Output of a DFT surrogate for known or invented materials (not first-principles results):

## SiNiSc2O6 (R-3)
ML-r²SCAN results
mean electron effective mass: 8.0 electron masses

## C16H34Na2N8O2PtS4 (P-1)
ML-r2SCAN+rVV10 results
mean electron effective mass: 6.5 electron masses

## Ba4ScInBi2O12 (C2/m)
ML-r²SCAN results
mean electron effective mass: 0.39 electron masses

## Cu2BaCs2TeCl2F12 (P-1)
ML-r²SCAN results
mean electron effective mass: 21.8 electron masses

## Nb3LaO6 (P-62m)
ML-r²SCAN results
mean electron effective mass: 1.87 electron masses

## Na2BaSiO4 (P63cm)
ML-r²SCAN results
mean electron effective mass: 0.48 electron masses

## InBa2LiTe3 (P3m1)
ML-r²SCAN results
mean electron effective mass: 0.53 electron masses

## Cs2InGaH8 (C2/m)
ML-r²SCAN results
mean electron effective mass: 0.63 electron masses